Si3TeSe2O3 (001) surface [P-1]
functional: ML-DFT-r2SCAN
ionization energy: 5.96 eV

RaGeTeO6 [P312], (0001) surface
functional: ML-DFT-r2SCAN
ionization energy: 4.17 eV

NaAlH3 (110) surface [C2/m]
functional: ML-DFT-r2SCAN
ionization energy: 4.62 eV

Cd2Mg3Se4S (101) surface [P21]
functional: ML-r2SCAN+rVV10
ionization energy: 6.39 eV

Mg11BeSi12SbAs23 [P1], (-121) surface
functional: ML-r2SCAN+rVV10
ionization energy: 5.23 eV

silver tantalate (AgTaO3) [Cmce], (001) surface
functional: ML-DFT-r2SCAN
ionization energy: 6.09 eV

NaLi (100) surface [P21/c]
functional: ML-r2SCAN+rVV10
ionization energy: 3.37 eV

NaBaInTe2 (11-20) surface [P3m1]
functional: ML-DFT-r2SCAN
ionization energy: 4.12 eV